ML estimates for known or invented materials (not simulated directly)

Ba2Yb2Tm3Mg3Ga5O20 [No. 91]
functional: ML-r2SCAN+U shifted to the HSE06 gap
index of refraction at 589 nm: 1.82

Sc12SnAs7Se4 [P4/mmm]
functional: ML-r2SCAN
visible light transmittance of a 10 nm film: 40.9 %

V3GeN [Cmcm]
functional: ML-r2SCAN
zero-point vibrational energy (ZPVE): 54.0 meV per atom

Ba7NiAu3 [No. 8]
functional: ML-r2SCAN
worst-axis resistivity scaling figure of merit ρ_0 × λ: 59 ×10⁻¹⁶ Ω m²

Hf2Rh3Sn [No. 164]
functional: ML-r2SCAN
worst-axis resistivity scaling figure of merit ρ_0 × λ: 18.9 ×10⁻¹⁶ Ω m²

ScZrGe4Ni2 [No. 38]
functional: ML-r2SCAN
reflectivity for light of wavelength 550 nm: 53.4 %

magnesium pyrovanadate [No. 12]
functional: ML-r2SCAN shifted to the HSE06 gap
energy at which direct absorption first reaches 10 per micrometre: 4.38 eV

Y4In7N11 [No. 160], at 300 K
functional: ML-r2SCAN+rVV10
lattice thermal diffusivity (D_lat): 6.9 mm²/s